Machine-learning estimates, not calculations

ML-r2SCAN+rVV10 run on P42/mnm IrO2(100) on I4/mmm WSi2(110) finished: W_sep = 3.36 J m-2